Predictions of a model fitted to DFT for possibly hypothetical materials:

With ML-r²SCAN, we obtain for glassy Fe0.87B0.11Ge0.02 (remark: a learned potential made the glass) a density (d) of 7.50 g/cm³.